Rough figures, taken from calculations and perturbed at random.

Based on approximate r2SCAN+rVV10 with HSE06 band edges, the electron barrier from the lower sheet into the upper for PtSTe/Mo0.5W0.5S2 bilayer is estimated at about 0.32 eV.
Here the lowest energy found relative to the nearest pair (charge 0, 4.01 Å apart) for an In–Sb defect pair (In_Ge–Sb_Ge) in diamond-cubic Ge (Fd-3m, No. 227) is given by approximate r2SCAN meta-GGA as about 0.19 eV.
Note that the approximate HSE06 hybrid DFT transition level below conduction band (+1/0) for Cu on Zn's site next to Sn on Zn's site in wurtzite ZnO (P63mc) (remark: at or just beyond a band edge in HSE06) is -0.2 eV.
This section concerns a Si–Te defect pair (Si_Ga–Te_As) in zincblende GaAs (F-43m, No. 216), whose binding energy (positive if they attract) (between neutral defects) in approximate HSE06 hybrid DFT is 0.49 eV.
Here the shift of the band offsets (Si0.5Ge0.5 less Si) for N in place of Ge or Si at the interface of Si0.5Ge0.5 on Si(110) (1.19×10¹⁴ per cm²) (remark: another sort of site lies lower; the alloy is an ordered stand-in) is given by approximate r2SCAN meta-GGA as 0.0 eV.
With approximate r2SCAN+rVV10 with HSE06 band edges, the valence offset (film less substrate) for the K2SiF6 (110)/CsS (011) heterointerface is about -5.79 eV.
Within approximate r2SCAN+rVV10 with HSE06 band edges, the electron barrier from the lower sheet into the upper for arsenene/InSe bilayer comes to 0.40 eV.
Approximate r2SCAN meta-GGA metastable transition level above valence band (+3/+2) for a N–vacancy defect pair (N_O–Va_O) in HfO2 (Pca21, No. 29) (remark: a level of N_O–v_O may be missing): 1.40 eV.
Based on approximate HSE06 hybrid DFT, the binding energy (positive if they attract) (Fermi level at mid-gap) for a vacancy–vacancy defect pair (Va_S–Va_S) in 2H-WS2 is estimated at -0.48 eV.
Here the partition energy (inside AlN less inside GaN) for Mg in place of Al or Ga at the interface of AlN on GaN(0001) (2.85×10¹⁴ per cm²) is given by approximate r2SCAN meta-GGA as about 0.06 eV.
